Estimated by a model fitted to DFT

Crystal  Case  Theory  Remark  E(0/-2) − E_VBM [eV]
monoclinic HfO2  complex of beryllium replacing a hafnium atom and a titanium atom occupying a hafnium site  ML-predicted HSE06  shallow levels aren't counted  1.45